Approximate values from a learned model for real and hypothetical materials (not calculations):

With ML-r2SCAN+rVV10, we obtain for Mg4BeSe5 in I-4, no. 82 an effective mass of electrons of 0.243 m0.
With ML-DFT-r2SCAN, we obtain for PdHgV2O8 in I-4m2, no. 119 an effective mass of electrons of 1.48 m0.
Calculations on CaBiS3 in R3, no. 146 with ML-DFT-r2SCAN yield an effective mass of electrons of 1.78 m0.
With ML-r2SCAN+rVV10, we obtain for Cs2PuGe6Se12S3 in I4mm, no. 107 an effective mass of electrons of 14.4 m0.
Calculations on K2Mn2(SO4)3 in Immm with ML-DFT-r2SCAN yield an effective mass of electrons of 0.70 m0.
Calculations on CsNaPbF6 in P-31c with ML-DFT-r2SCAN yield an effective mass of electrons of 1.29 m0.
Calculations on N18H16Sn in C2/c, no. 15 with ML-r2SCAN+rVV10 yield an effective mass of electrons of 3.1 m0.
With ML-r2SCAN+rVV10, we obtain for C12H16CoBr2O8 in Imm2, no. 44 an effective mass of electrons of 20.1 m0.
With ML-DFT-r2SCAN, we obtain for Mn2As3CrS8 in R-3m, no. 166 an effective mass of electrons of 0.66 m0.
With ML-r2SCAN+rVV10, we obtain for WO2Cl2 (tungstyl chloride) in Pmc21, no. 26 an effective mass of electrons of 1.20 m0.
With ML-DFT-r2SCAN, we obtain for CaMoTeO6 in P321, no. 150 an effective mass of electrons of 3.0 m0.
Calculations on SiSe (silicon monoselenide) in P-62c, no. 190 (carriers: electrons) with ML-HSE06 with spin-orbit coupling where it matters, over all directions yield an effective mass of electrons of 0.39 m0.
Calculations on LuScAl2Zn2O8 in P2/m with ML-DFT-r2SCAN yield an effective mass of electrons of 0.43 m0.
With ML-DFT-r2SCAN, we obtain for Li4GaTaO6 in C2, no. 5 an effective mass of electrons of 1.51 m0.
Calculations on Na2Hf3V2O12 in P-1 with ML-DFT-r2SCAN yield an effective mass of electrons of 8.6 m0.
Calculations on Li2MgGeSe4 in I-42m with ML-DFT-r2SCAN yield an effective mass of electrons of 0.49 m0.
Calculations on Ga12H8N4O9 in P-1, no. 2 with ML-r2SCAN+rVV10 yield an effective mass of electrons of 0.42 m0.
Calculations on Rb2CdBr2Cl2 in I4/mmm, no. 139 with ML-r2SCAN+rVV10 yield an effective mass of electrons of 0.46 m0.
With ML-r2SCAN+rVV10, we obtain for Ca2(O2)Br2 in C2/m, no. 12 an effective mass of electrons of 1.61 m0.
With ML-r2SCAN+rVV10, we obtain for Cs3K3NaCo3Br13 in C2/c, no. 15 an effective mass of electrons of 36 m0.
With ML-r2SCAN+rVV10, we obtain for CaLu2Te4 in Cmcm, no. 63 an effective mass of electrons of 0.44 m0.
Calculations on HgOsBr6 in C2/c, no. 15 with ML-r2SCAN+rVV10 yield an effective mass of electrons of 6.4 m0.
With ML-r2SCAN+U, we obtain for Ba2GaMoO6 in P21/c, no. 14 an effective mass of electrons of 2.66 m0.
Calculations on trirutile magnesium bismuthate with ML-r2SCAN+U yield an effective mass of electrons of 0.195 m0.
With ML-DFT-r2SCAN, we obtain for CaZrCl6 in Fm-3m, no. 225 an effective mass of electrons of 3.4 m0.
With ML-r2SCAN+rVV10, we obtain for GaNbSe4 in Cmc21, no. 36 an effective mass of electrons of 0.64 m0.
Calculations on W9H14ClN3O3 in P-1, no. 2 with ML-r2SCAN+rVV10 yield an effective mass of electrons of 4.0 m0.
Calculations on KB12N12(N3) in P21/c, no. 14 with ML-r2SCAN+rVV10 yield an effective mass of electrons of 1.83 m0.
Calculations on C18H15BrO3 in P21, no. 4 with ML-r2SCAN+rVV10 yield an effective mass of electrons of 8.2 m0.
Calculations on ZnMgSe2 in R3m with ML-DFT-r2SCAN yield an effective mass of electrons of 0.168 m0.
Calculations on YCr2SbO8 in P21, no. 4 with ML-r2SCAN+U yield an effective mass of electrons of 6.9 m0.
With ML-DFT-r2SCAN, we obtain for Gd3Lu4ScH8O8 in P1, no. 1 an effective mass of electrons of 4.3 m0.